an ML model of a dielectric-dependent hybrid + SOC gives potassium tantalate/LaAl0.75Sc0.25O3 (substrate: SrTiO3(001)) (remark: this method failed a lab check) a conduction-band offset (LaAl0.75Sc0.25O3 minus KTaO3) of 2.47 eV.
an ML model of a dielectric-dependent hybrid + SOC gives silver niobate/silver niobate (substrate: LaScO3(001)) (remark: this method failed a lab check) a conduction-band offset (second layer minus the first layer) of 0.01 eV.
an ML model of a dielectric-dependent hybrid + SOC predicts that sodium tantalate/KTa0.75Nb0.25O3 (substrate: CaTiO3(001)) (remark: this method failed a lab check) has a conduction-band offset (KTa0.75Nb0.25O3 minus NaTaO3) of -0.75 eV.
an ML model of a dielectric-dependent hybrid + SOC gives K0.5Ag0.5TaO3/LaAl0.5In0.5O3 on Ba0.5Sr0.5TiO3(001) (remark: this method failed a lab check) a conduction-band offset (LaAl0.5In0.5O3 minus K0.5Ag0.5TaO3) of 2.49 eV.
an ML model of a dielectric-dependent hybrid + SOC gives β-Al1.25In0.5Ga0.25O3/β-AlIn0.25Ga0.75O3 (substrate: β-AlIn0.5Ga0.5O3(010)) (remark: this method failed a lab check) a conduction-band offset (β-AlIn0.25Ga0.75O3 minus β-Al1.25In0.5Ga0.25O3) of 0.19 eV.
an ML model of a dielectric-dependent hybrid + SOC predicts that NaNbO3/KTaO3 on KNb0.75Sb0.25O3(001) (remark: this method failed a lab check) has a conduction-band offset (KTaO3 minus NaNbO3) of 0.42 eV.
an ML model of a dielectric-dependent hybrid + SOC gives β-AlIn0.25Ga0.75O3/β-In0.25Ga1.75O3 (substrate: β-Al0.25Ga1.75O3(001)) (remark: this method failed a lab check) a conduction-band offset (β-In0.25Ga1.75O3 minus β-AlIn0.25Ga0.75O3) of -0.71 eV.
an ML model of a dielectric-dependent hybrid + SOC gives PbZr0.25Sn0.75O3/lanthanum aluminate (substrate: KTaO3(001)) (remark: this method failed a lab check) a conduction-band offset (LaAlO3 minus PbZr0.25Sn0.75O3) of 1.42 eV.
an ML model of a dielectric-dependent hybrid + SOC gives Na0.5Ag0.5NbO3/lead titanate (substrate: Ba0.5Sr0.5Zr0.25Ge0.75O3(001)) (remark: this method failed a lab check) a conduction-band offset (PbTiO3 minus Na0.5Ag0.5NbO3) of 0.37 eV.
an ML model of a dielectric-dependent hybrid + SOC gives Ba0.5Sr0.5TiO3/LaScO3 on SrTiO3(001) (remark: this method failed a lab check) a conduction-band offset (LaScO3 minus Ba0.5Sr0.5TiO3) of 2.70 eV.
an ML model of a dielectric-dependent hybrid + SOC gives β-AlIn0.25Ga0.75O3/β-Al1.25In0.25Ga0.5O3 (substrate: β-Ga2O3(−201)) (remark: this method failed a lab check) a conduction-band offset (β-Al1.25In0.25Ga0.5O3 minus β-AlIn0.25Ga0.75O3) of 0.14 eV.
an ML model of a dielectric-dependent hybrid + SOC gives strontium zirconate/K0.5Ag0.5Nb0.75Sb0.25O3 (substrate: CaZr0.75Ti0.25O3(001)) (remark: this method failed a lab check) a conduction-band offset (K0.5Ag0.5Nb0.75Sb0.25O3 minus SrZrO3) of -2.37 eV.